Estimates, from a fitted model

Slide 4: KWN₂ [#160] at a glance
ML-estimated lattice constant c: 1.73 nm
Slide 4: NaBiH₂S₂O₉ [#154] at a glance
ML-estimated lattice constant c: 1.46 nm